A fitted model's guesses for possibly hypothetical materials.

* C20H16Br2CuP8S2 (space group P-1): ML-r²SCAN+rVV10 energy separation to the next valence band of the same spin 0.176 eV
* CsPuO2(AsO4) (space group P-1): ML-DFT (r2SCAN) energy separation to the next valence band of the same spin 0.065 eV
* orthorhombic Y2VO5 (space group Pna2_1, No. 33): ML-r²SCAN+U energy separation to the next valence band of the same spin 0.000 eV
* monoclinic SrMo(PO4)2 (space group C2/m, No. 12): ML-r²SCAN+U energy separation to the next valence band of the same spin 0.234 eV
* NiFBr (space group C2/m): ML-r²SCAN+U+rVV10 energy separation to the next valence band of the same spin 0.070 eV
* ZnFePWO7 (space group Amm2): ML-r²SCAN+U energy separation to the next valence band of the same spin 0.053 eV
* triclinic C6H12MnO14As2 (space group P-1, No. 2): ML-r²SCAN+U+rVV10 energy separation to the next valence band of the same spin 0.173 eV
* cubic K6MnTaS8 (space group P-43m, No. 215): ML-r²SCAN+rVV10 energy separation to the next valence band of the same spin 0.000 eV
* monoclinic Tl4NpS4 (space group C2/m, No. 12): ML-r²SCAN+rVV10 energy separation to the next valence band of the same spin 0.141 eV
* monoclinic Ag3RuF7 (space group Cm, No. 8): ML-DFT (r2SCAN) energy separation to the next valence band of the same spin 0.151 eV
* monoclinic Cs2Fe(TiO3)(PO4) (space group P2_1/m, No. 11): ML-r²SCAN+U energy separation to the next valence band of the same spin 0.002 eV
* Fr2BaMnH6 (space group P-3m1): ML-DFT (r2SCAN) energy separation to the next valence band of the same spin 0.157 eV
* orthorhombic Pb2Mn2O5 (space group Pbam, No. 55): ML-r²SCAN+U energy separation to the next valence band of the same spin 0.008 eV
* monoclinic RbFePt3O8 (space group Cm, No. 8): ML-DFT (r2SCAN) energy separation to the next valence band of the same spin 0.103 eV
* orthorhombic CsLiNpS3 (space group Cmcm, No. 63): ML-r²SCAN+rVV10 energy separation to the next valence band of the same spin 0.004 eV
* monoclinic Mg2VBr6 (space group C2/m, No. 12): ML-r²SCAN+U+rVV10 energy separation to the next valence band of the same spin 0.021 eV
* monoclinic Ba2Gd2O7 (space group C2/m, No. 12): ML-DFT (r2SCAN) energy separation to the next valence band of the same spin 0.069 eV
* Y2NiOsO6 (space group P21/c): ML-r²SCAN+U energy separation to the next valence band of the same spin 0.016 eV
* orthorhombic CsK8Rb7Fe4O16 (space group Ccc2, No. 37): ML-DFT (r2SCAN) energy separation to the next valence band of the same spin 0.001 eV
* tetragonal BaLiTl2Ru2F12 (space group P4mm, No. 99): ML-r²SCAN+rVV10 energy separation to the next valence band of the same spin 0.050 eV
* tetragonal ZrVO3 (space group P4/mbm, No. 127): ML-r²SCAN+U energy separation to the next valence band of the same spin 0.006 eV
* orthorhombic Li2NiScCl7 (space group Pnma, No. 62): ML-DFT (r2SCAN) energy separation to the next valence band of the same spin 0.002 eV
* trigonal RuSr(AsO4)2 (space group P-3, No. 147): ML-r²SCAN+U energy separation to the next valence band of the same spin 0.817 eV
* hexagonal Mg2NpSi3O9 (space group P6_3/m, No. 176): ML-DFT (r2SCAN) energy separation to the next valence band of the same spin 0.001 eV
* triclinic NaFeBrCl3 (space group P1, No. 1): ML-r²SCAN+U+rVV10 energy separation to the next valence band of the same spin 0.011 eV
* triclinic CrSi23O48 (space group P1, No. 1): ML-DFT (r2SCAN) energy separation to the next valence band of the same spin 0.034 eV
* Cs2NpS2Cl2 (space group I4/mmm): ML-r²SCAN+rVV10 energy separation to the next valence band of the same spin 0.134 eV
* orthorhombic LiGdMnTe3 (space group Cmcm, No. 63): ML-r²SCAN+rVV10 energy separation to the next valence band of the same spin 0.036 eV
* orthorhombic Y3IrO7 (space group Cmcm, No. 63): ML-DFT (r2SCAN) energy separation to the next valence band of the same spin 0.005 eV
* cubic Sr2MnSnO6 (space group Fm-3m, No. 225): ML-DFT (r2SCAN) energy separation to the next valence band of the same spin 0.019 eV
* green phase BaSm2CuO5: ML-r²SCAN+U energy separation to the next valence band of the same spin 0.000 eV
* trigonal Zr3Mn3Zn4In3F26 (space group P3m1, No. 156): ML-r²SCAN+U energy separation to the next valence band of the same spin 0.026 eV